Estimates, from a fitted model

# ML-estimated ionization energy [electron volts]; ML-estimated optical dielectric constant
Ti$_{2}$Sr$_{3}$O$_{7}$Cl$_{2}$ is 7.4 3.93
CoPO$_{3}$ is 6.7 3.07
TiS$_{1.7}$Se$_{0.3}$ is 6.3 15.3
CaTiSi2O7 is 8.2 3.29
Nb$_{3}$CaLi$_{15}$SiO$_{18}$ is 6.5 3.57
Bi$_{2}$Tl$_{3}$Br$_{9}$ is 6.9 5.3
Na$_{0.002}$Li$_{0.198}$ZnP$_{2}$ is 5.4 8.8
K4Na5Sb3 is 2.8 6.5
NiNbS$_{3}$ is 5.9 15.2
Sn$_{6}$YP$_{9}$ is 4.9 14.8
Ga$_{0.73}$In$_{0.27}$N is 6.2 5.4
Zn$_{3}$PrAs$_{3}$ is 4.8 14.9
AlI$_{7}$Se [Pc] is 6.4 5.6
Ba0.8Sr0.2O is 3.8 3.79
AuPb$_{2}$Cl$_{11}$ is 8.2 4.09
Hg$_{2}$BaAs$_{2}$ is 4.4 14.7
Zr$_{0.8}$Hf$_{0.2}$Br$_{3.23}$ is 5.8 7.5
LaO$_{2}$ is 5.2 4.20
AlK$_{3}$N$_{2}$ is 1.8 3.76
BiSnNaS$_{4}$ is 6.1 7.4
CH$_{5}$N$_{2}$SnCl$_{3}$ is 6.8 3.11
Li$_{2}$CsSb is 2.8 6.2
YN$_{0.85}$As$_{0.15}$ is 3.8 8.9
Hf$_{0.6}$Sn$_{1.4}$N$_{2}$ [P6$_{3}$mc] is 4.7 8.5
Ne$_{0.94}$Sm$_{0.06}$ [Fm-3m] is 13.9 1.61
Mg$_{2}$CaP$_{2}$ is 4.6 7.1
O$_{4}$H$_{3}$HgI$_{2}$N$_{2}$ [Cmcm] is 7.2 3.58
H$_{8}$AuC$_{2}$BrN$_{4}$O$_{2}$ is 7.2 3.08
Zn1.49Sn0.51N2 is 5.7 6.4
ordered SnSe$_{0.5}$S$_{0.5}$ is 4.9 14.8
Cr$_{1.764}$Ga$_{0.196}$Se$_{3}$ is 5.6 11.5
Ta$_{5}$Y$_{9}$O$_{26}$ is 7.5 4.13